Estimates, from a fitted model

ML-estimated Debye θ [K]
Ce3Mn2B2N3 | 390
Tb4TiY | 186
Mo5P0.8B2.2 | 496
Ba0.84K0.16Fe2As2 | 282
Sr2CuTe0.59W0.41O6 | 397
PtSn0.85Sb0.12In0.0021Bi0.0329 | 217
K2V3As3 | 245
Li3N2In4 (P63/mmc) | 288
PrW2SiN | 349
LaCoOs5 | 230
NiO2 | 472
BaRu2Si2 | 294
NiAs0.96P0.04 | 338
La2NiAuGe4 | 292
BaPtBi3 | 150
Fe0.4Mo0.6 | 444